Predictions of a model fitted to DFT for possibly hypothetical materials.

compound	symmetry	system	theory	remark	result
a-(In2O3)0.426(B2O3)0.183(GeO2)0.261(Al2O3)0.13	-	-	ML-r2SCAN+rVV10	a learned potential made the glass	energy of formation from the elements -2.14 eV atom⁻¹
iron antimonate (FeSbO4)	I4_1md	(100) facet	ML-r2SCAN	-	valence band maximum below the vacuum level 7.32 eV
K6Se2O7	R32	-	ML-r2SCAN+U	-	hole effective mass m_h* 14.2 m_0
I41/amd ThCl4(001) on Pnma LaGaO3(110)	-	-	ML-r2SCAN+rVV10 with HSE06 band edges	-	ΔE_v (ThCl4 relative to LaGaO3) 0.07 eV
indium phosphide/Al0.5Ga0.5As0.375Sb0.625 heterojunction on a (001) InAs substrate	-	-	ML-HSE06+SOC	this method failed a lab check	ΔE_c (Al0.5Ga0.5As0.375Sb0.625 relative to InP) 0.61 eV
a-La0.43Si0.32Al0.25O1.207N0.302	-	-	ML-r2SCAN	a learned potential made the glass	predicted bandgap with tail states 3.30 eV
Ca2ZrTiGe2O10	P-1	-	ML-r2SCAN	-	ε(0) 21.7
La0.5Bi0.5InO3/La0.5Bi0.5ScO3 heterojunction on a (001) LaIn0.5Lu0.5O3 substrate	-	-	an ML model of a dielectric-dependent hybrid+SOC	this method failed a lab check	ΔE_c (La0.5Bi0.5ScO3 relative to La0.5Bi0.5InO3) -0.10 eV